Neural-network predictions for materials that may not exist (not calculations)

| formula | symmetry | case | method | remark | result |
|---|---|---|---|---|---|
| amorphous 71.2SiO<sub>2</sub>-24.1MgO-4.7Ga<sub>2</sub>O<sub>3</sub> (mol%) | - | - | ML-r2SCAN+rVV10 | a learned potential made the glass | density (d) 2.65 g/cc |
| a-As<sub>23</sub>Sb<sub>13</sub>Te<sub>64</sub> | - | - | ML-r2SCAN+rVV10 | a learned potential made the glass | E 20.0 GPa |
| orthorhombic ZrY<sub>2</sub>O<sub>5</sub> | #62 | - | ML-r²SCAN | - | effective mass (holes) 2.06 m₀ |
| cubic TiSi<sub>7</sub> | #215 | Ti_Si + Si_Ti antisite pair, charge: 0 | ML-r²SCAN | - | close anti-site pair energy 3.02 eV |
| BiGaO<sub>3</sub>/SrHfO<sub>3</sub> heterostructure, (001) orientation, at the in-plane lattice constant of LSAT | - | - | an ML model of a dielectric-dependent hybrid + SOC | this method failed a lab check | valence band offset (BiGaO<sub>3</sub> relative to SrHfO<sub>3</sub>) 1.28 eV |
| amorphous Si0.9Zn0.1O1.9 on SiGe3 | - | - | ML-r2SCAN with hybrid band edges | a learned potential made the glass; this method failed a lab check | electron tunneling barrier 3.43 eV |
| Al<sub>0.4375</sub>Ga<sub>0.5625</sub>As/Ge heterostructure, (001) orientation, at the in-plane lattice constant of GaAs | - | - | ML-HSE06 + SOC | this method failed a lab check | valence band offset (Al<sub>0.4375</sub>Ga<sub>0.5625</sub>As relative to Ge) -0.86 eV |
| orthorhombic AlCdSbS | #29 | - | ML-r²SCAN | - | high-frequency dielectric constant ε<sub>∞</sub> (r2SCAN) 7.67 |
| crystalline NbAlC2 on amorphous Al2O3 with 2 O/nm² between them | - | - | ML-r²SCAN | a learned potential made the glass; this method failed a lab check | metal gate effective work function 3.67 eV |
| Cu(001) in contact with ZnTiO<sub>3</sub>(0001) (ilmenite structure) | - | - | ML-r2SCAN+rVV10 | this method failed a lab check | work of separation W<sub>sep</sub> 1.19 J m⁻² |
| monoclinic GaZnSr<sub>2</sub>N | #11 | neutral vacancy on the Sr sublattice, Sr-rich regime | ML-r²SCAN | - | defect formation enthalpy ΔH<sub>f</sub> 3.03 eV |
| Mo2Au3Ge | P63/mmc | - | ML-r²SCAN | - | ΔH<sub>f</sub> 0.13 eV/atom |
| Tl2GaAlTe4 | P63 | Tl on Al's site | ML-r2SCAN with HSE06 band edges | further charges may be stable | (0/-) defect level above the top of the valence band 0.59 eV |
| rhombohedral FeNi<sub>2</sub>SbO<sub>6</sub> | #146 | - | ML-r2SCAN and r2SCAN+rVV10 | - | total (electronic + ionic) dielectric constant 13.2 |
| amorphous Sn13Ge80Se7 | - | - | ML-r2SCAN+rVV10 | a learned potential made the glass | formation energy relative to the pure elements 0.13 eV/atom |
| rhombohedral FeGeTe<sub>2</sub> (10-14) | #166 | - | ML-r2SCAN+rVV10 | - | vacuum work function 4.56 eV |
| orthorhombic Lu<sub>2</sub>MgO<sub>4</sub> | #74 | - | ML-HSE | - | estimated E<sub>g</sub> 5.19 eV |
| a-La<sub>0.63</sub>Si<sub>0.33</sub>Hf<sub>0.04</sub>O<sub>0.878</sub>N<sub>0.538</sub> | - | - | ML-r²SCAN | a learned potential made the glass | static dielectric constant 21.7 |
| single-layer GeS on a Ru(10-11) electrode | - | - | ML-r2SCAN+rVV10 | - | unrelaxed work of adhesion 3.54 J m⁻² |
| triclinic Sr<sub>4</sub>C<sub>7</sub>O (001) | #2 | - | ML-r²SCAN | - | surface energy σ 0.56 J m⁻² |
| tetragonal In<sub>2</sub>AgAsSe<sub>2</sub> | #119 | - | ML-r2SCAN+rVV10 | - | effective mass (holes) 0.63 m₀ |
| LiBiSe2 | Fd-3m | (100) surface | ML-r²SCAN | - | ionisation energy 5.07 eV |
| LaIr<sub>5</sub> deposited on 4H-SiC(000-1) | - | - | ML-r²SCAN | - | specific interface energy γ<sub>i</sub> 0.02 J m⁻² |
| monoclinic PtNiCo<sub>2</sub>Zr<sub>3</sub>Sr<sub>4</sub> | #12 | - | ML-r²SCAN | - | plasma frequency 2.00 eV |
| amorphous 34.2Ta<sub>2</sub>O<sub>5</sub>-43HfO<sub>2</sub>-22.8ZrO<sub>2</sub> (mol%) | - | - | ML-r²SCAN | a learned potential made the glass | static dielectric constant 19.3 |
| Cu2ReCl6 | R-3 | - | ML-r2SCAN+rVV10 | - | estimated E<sub>g</sub> 1.07 eV |
| amorphous 69.3SnO<sub>2</sub>-24.2Ga<sub>2</sub>O<sub>3</sub>-6.5Al<sub>2</sub>O<sub>3</sub> (mol%) | - | - | ML-r²SCAN | a learned potential made the glass | static dielectric constant 13.1 |
| orthorhombic ScNd<sub>3</sub>O<sub>6</sub> | #36 | - | ML-r2SCAN+U and HSE06 | - | total (electronic + ionic) dielectric constant 15.2 |
| amorphous Ga16Ge3Sb5Te76 | - | - | an ML model of a learned potential | - | mass per unit volume 5.54 g/cc |
| trigonal Sr<sub>3</sub>Al<sub>3</sub>Ge<sub>2</sub>TaO<sub>14</sub> | #150 | vacancy on the Ta sublattice, optimal growth conditions for forming the defect | ML-r2SCAN with HSE06 band edges | further charges may be stable | ΔH<sub>f</sub> (E<sub>F</sub> = E<sub>VBM</sub> + E<sub>g</sub>/2) 5.77 eV |
| trigonal GdGeWO<sub>6</sub> | #163 | - | ML-r²SCAN | - | G-modulus 72 GPa |
| hexagonal YCuO<sub>2</sub>(11-20) with a tetragonal FeGa<sub>3</sub>(001) overlayer | - | - | ML-r2SCAN+rVV10 | this method failed a lab check | work of separation W<sub>sep</sub> 1.56 J m⁻² |